Calculated results with some random noise added

approximate HSE06 gives Zr occupying one Hf site directly beside the W-on-Hf substitution in baddeleyite-type HfO2 (remark: some electrons of W_Hf–Zr_Hf(-3) may be the host's own; some electrons of W_Hf(-3) may be the host's own) a pair binding energy (W_Hf(-3) + Zr_Hf(0) → W_Hf–Zr_Hf(-3)) of 0.19 eV.

approximate HSE06 predicts that a Mg atom occupying an Al site paired with a V_Al vacancy in α-Al2O3 (remark: Mg_Al–v_Al(+1) can rearrange into a lower defect; the host may rearrange around Mg_Al–v_Al(+1); Mg_Al–v_Al(0) can rearrange into a lower defect; Mg_Al–v_Al can rearrange into a lower defect) has a +1/0 thermodynamic level (from VBM) of 0.88 eV.

approximate HSE06 predicts that a nearest-neighbor pair of the gallium vacancy and zinc in place of one gallium atom in wurtzite GaN (space group P63mc) (remark: Zn_Ga–v_Ga can rearrange into a lower defect) has a binding energy of the pair in charge state -2 of -0.24 eV.